Rough figures, taken from calculations and perturbed at random

The Pd interstitial in the +2 charge state in HfO2 in P21/c (monoclinic) was studied in approximate HSE06, where its long-range migration barrier (within the (1 0 0) plane) equals 3.88 eV.